Formula & Symmetry & Case & Functional & Remark & Result \\
\hline
tetragonal Al1 In1 O4 Sn1 & P4/nmm & (103) surface & an ML model of the study of adsorption in HSE06 (starting from r2SCAN's structures) & - & H adsorption energy (HSE06) -0.4 eV \\
HfMo2(110) contact on P(010) & - & - & ML-r2SCAN+rVV10 with HSE06 band edges & this method failed a lab check & ΦBn 0.3 eV \\
tetragonal Fe2 In1 Rh1 & I4/mmm & - & ML-r2SCAN & - & plasma energy ħω_p 5.6 eV \\
W5Si3–4H-SiC(000-1) interface & - & - & ML-r2SCAN with HSE06 band edges & this method failed a lab check & ΦBn 1.5 eV \\
rhombohedral Mn1 O6 Rh1 Te1 & R32 & - & ML-r2SCAN & without LO-TO splitting & ω_max(Γ) 665 cm-1 \\
monoclinic Br1 P1 Pb1 Se2 & C2/m & - & ML-HSE06 & - & predicted band gap Eg 1.8 eV \\
amorphous SiO2/largely disordered AuTi interface & - & - & ML-r2SCAN & a learned potential made the glass & unrelaxed work of adhesion 1.9 J/m² \\
tetragonal F2 Mn1 O2 Sr2 & I4/mmm & - & ML-r2SCAN & - & bulk modulus 96 GPa \\
amorphous C53Ti23P16La8 oxide & - & - & ML-r2SCAN with HSE06's shift & a learned potential made the glass; this method failed a lab check & predicted Eg (Tauc) 4.2 eV \\
Li4MgBeSi2O8 & I-4 & - & ML-r2SCAN, quasi-harmonic to first order & - & mean linear thermal expansion coefficient at room temperature from r2SCAN 9 ×10⁻⁶ K⁻¹ \\
PbO & Fm-3m & O migration by the vacancy mechanism, charge: -2, path: the easiest & ML-r2SCAN+rVV10 on a learned potential's paths & - & migration energy barrier 0.8 eV \\
orthorhombic Au9 Co3 Mo2 Pt2 & Pmm2 & - & ML-r2SCAN & - & plasma energy ħω_p 3.5 eV \\